Properties predicted by machine learning (not first-principles results):

La2CrO2Se2 (#2), at T = 300 K by ML-DFT-r2SCAN → 90% quantile of the κ_L-weighted phonon frequency distribution 216 cm-1
AlCrNbO7 (#148) by ML-DD-r2SCANH with spin-orbit coupling → difference between the lowest direct and fundamental band gaps (E_dir − E_g) in DD-r2SCANH 0.011 eV